Estimated by a model fitted to DFT

ML-estimated r²SCAN+rVV10 run on P63/mmc Dy(0001) on Cmcm TiSi2(010) finished: work of separation (WoS) = 3.5 J m-2